Surrogate-model predictions

At the ML-predicted HSE06 level, the (Na_{W}–Se_{S}) defect complex in tungstenite (tungsten disulfide) [P63/mmc] (remark: shallow levels aren't counted) shows a trap level E_t − E_v (−/2−) of 0.77 eV.